# Machine-learning estimates for known or invented materials

non-crystalline Ge0.25Te0.19S0.56
functional: ML-r²SCAN with HSE06's shift
remark: a learned potential made the glass; this method failed a lab check
estimated Tauc gap: 1.49 eV

non-crystalline Ge0.26Se0.54S0.2
functional: ML-r²SCAN with HSE06's shift
remark: a learned potential made the glass; this method failed a lab check
estimated Tauc gap: 1.88 eV

non-crystalline Zr0.76Ta0.1Si0.08Y0.06O2.02
functional: ML-r²SCAN with HSE06's shift
remark: a learned potential made the glass; this method failed a lab check
estimated Tauc gap: 5.05 eV

amorphous Sb21In6Ga73
functional: ML-r²SCAN with HSE06's shift
remark: a learned potential made the glass; this method failed a lab check
estimated Tauc gap: 0.58 eV

non-crystalline Si0.67Al0.15B0.12Li0.06O1.775
functional: ML-r²SCAN with HSE06's shift
remark: a learned potential made the glass; this method failed a lab check
estimated Tauc gap: 7.30 eV

non-crystalline Bi0.52Ti0.29Zr0.19O1.74
functional: ML-r²SCAN with HSE06's shift
remark: a learned potential made the glass; this method failed a lab check
estimated Tauc gap: 3.61 eV

amorphous Ni81B19 oxynitride with 38% N
functional: ML-r²SCAN with HSE06's shift
remark: a learned potential made the glass; this method failed a lab check
estimated Tauc gap: 3.09 eV

amorphous Sb40Si10Se50
functional: ML-r²SCAN with HSE06's shift
remark: a learned potential made the glass; this method failed a lab check
estimated Tauc gap: 1.01 eV